Task: estimate the ML-r2SCAN+rVV10 result for amorphous ZrO2–HfO2–Y2O3 (48.4 mol% ZrO2, 44.1 mol% HfO2, 7.5 mol% Y2O3) (remark: a learned potential made the glass).
Answer: mass density (ρ) 7.11 g/cm3

Q: What does ML-r2SCAN+rVV10 give for amorphous Ge27Te59Se14 (at.%) (remark: a learned potential made the glass)?
A: The mass density (ρ) is 5.19 g/cm3.

Task: estimate the ML-r2SCAN+rVV10 result for amorphous TeO2–Al2O3–Nb2O5 (59.2 mol% TeO2, 24.6 mol% Al2O3, 16.2 mol% Nb2O5) (remark: a learned potential made the glass).
Answer: mass density (ρ) 4.58 g/cm3

Task: estimate the ML-r2SCAN+rVV10 result for amorphous In37P24Te39 (at.%) (remark: a learned potential made the glass).
Answer: mass density (ρ) 5.47 g/cm3

Task: estimate the ML-r2SCAN+rVV10 result for amorphous Al2O3–TiO2–ZrO2 (53.8 mol% Al2O3, 32.3 mol% TiO2, 13.8 mol% ZrO2) (remark: a learned potential made the glass).
Answer: mass density (ρ) 3.63 g/cm3

Q: What does ML-r2SCAN+rVV10 give for amorphous In2O3–GeO2–Ga2O3 (74.5 mol% In2O3, 18.2 mol% GeO2, 7.3 mol% Ga2O3) (remark: a learned potential made the glass)?
A: The mass density (ρ) is 6.56 g/cm3.

Task: estimate the ML-r2SCAN+rVV10 result for amorphous HfO2–Nb2O5–SiO2–Al2O3 (65.5 mol% HfO2, 15.2 mol% Nb2O5, 17.5 mol% SiO2, 1.8 mol% Al2O3) (remark: a learned potential made the glass).
Answer: mass density (ρ) 6.72 g/cm3

Task: estimate the ML-r2SCAN+rVV10 result for amorphous Si0.89Zr0.11O0.63N0.91 (remark: a learned potential made the glass).
Answer: mass density (ρ) 3.14 g/cm3